Approximate values from a learned model (not calculations)

At the ML-DFT (r2SCAN) level, Ca2CuIrO6 (P1) shows a predicted least direct gap slope with log volume of 1.08 eV.
At the ML-DFT (r2SCAN) level, Hf2O24Pt4Sn3Ti3 (Pbcm) shows a predicted least direct gap slope with log volume of -3.05 eV.
According to ML-r2SCAN+rVV10, Ca6In4P22Sr3 (P2/m) has a predicted least direct gap slope with log volume of 1.00 eV.
At the ML-DFT (r2SCAN) level, AcLa3Al4Ge4O20 (P21/m) shows a predicted least direct gap slope with log volume of -5.55 eV.
According to ML-r2SCAN+U, NiO6P2Y (R3) has a predicted least direct gap slope with log volume of -0.80 eV.
According to ML-r2SCAN+U+rVV10, F12NiV2 (P-1) has a predicted least direct gap slope with log volume of 0.86 eV.
At the ML-DFT (r2SCAN) level, Ag2CSnO4 (Pmn21) shows a predicted least direct gap slope with log volume of 0.92 eV.
According to ML-DFT (r2SCAN), CaCo3F2MnO5 (C2) has a predicted least direct gap slope with log volume of 0.09 eV.
According to ML-r2SCAN+rVV10, C10H8MgO6 (C2/c) has a predicted least direct gap slope with log volume of 1.33 eV.
At the ML-DFT (r2SCAN) level, As3Fe2GdLi3P (I-42d) shows a predicted least direct gap slope with log volume of 1.56 eV.
At the ML-DFT (r2SCAN) level, Cu5In2Nd3O11 (P2/c) (remark: 4f levels left out) shows a predicted least direct gap slope with log volume of -3.78 eV.
According to ML-DFT (r2SCAN), Ga2Se2Te (Cc) has a predicted least direct gap slope with log volume of -1.97 eV.
At the ML-DFT (r2SCAN) level, Hg3O24Rh14 (Cm) shows a predicted least direct gap slope with log volume of -1.26 eV.
According to ML-r2SCAN+rVV10, ClNZr (Pmmn) has a predicted least direct gap slope with log volume of 0.19 eV.
At the ML-r2SCAN+rVV10 level, ClH7N2Se2Si10 (P2_1) shows a predicted least direct gap slope with log volume of 1.49 eV.
At the ML-DFT (r2SCAN) level, CaGa2SnO6 (R-3) shows a predicted least direct gap slope with log volume of -5.71 eV.
According to ML-r2SCAN+U, Ca2NiTe6Ti (R-3) has a predicted least direct gap slope with log volume of 0.94 eV.
According to ML-r2SCAN+rVV10, F5KPb2 (I4/mcm) has a predicted least direct gap slope with log volume of 1.01 eV.
At the ML-r2SCAN+rVV10 level, Cl6K2NaY (P2_1/c) shows a predicted least direct gap slope with log volume of -0.13 eV.
According to ML-DFT (r2SCAN), Ca3H20MnRb9 (P1) has a predicted least direct gap slope with log volume of 0.17 eV.
According to ML-r2SCAN+rVV10, ZnCd3TeSe2S (P-1) has a predicted least direct gap slope with log volume of -2.21 eV.
According to ML-DFT (r2SCAN), Rb2NaAlO3 (C2/m) has a predicted least direct gap slope with log volume of -5.94 eV.
At the ML-r2SCAN+rVV10 level, KNaLiP7 (Fmm2) shows a predicted least direct gap slope with log volume of 1.03 eV.
At the ML-r2SCAN+rVV10 level, I2O6Pb (P1) shows a predicted least direct gap slope with log volume of 1.76 eV.
At the ML-DFT (r2SCAN) level, Cu3F8Zn (P1) shows a predicted least direct gap slope with log volume of 1.27 eV.
At the ML-r2SCAN+rVV10 level, Cu4H12C31N10Cl6F12 (P21/c) shows a predicted least direct gap slope with log volume of 0.09 eV.
According to ML-r2SCAN+rVV10, CuLaSrTe3 (Cmcm) has a predicted least direct gap slope with log volume of 0.58 eV.
At the ML-DFT (r2SCAN) level, Zr3SnO8 (I-42m) shows a predicted least direct gap slope with log volume of -2.97 eV.
According to ML-DFT (r2SCAN), CdO6SrZr2 (Cmmm) has a predicted least direct gap slope with log volume of -5.12 eV.
According to ML-r2SCAN+rVV10, Br9Nb3Tl2 (C2/m) has a predicted least direct gap slope with log volume of 0.81 eV.
According to ML-r2SCAN+U, Ra2In3FeO10 (P-1) has a predicted least direct gap slope with log volume of -0.27 eV.
At the ML-r2SCAN+rVV10 level, BiSbSe3 (P2_1/m) shows a predicted least direct gap slope with log volume of 1.48 eV.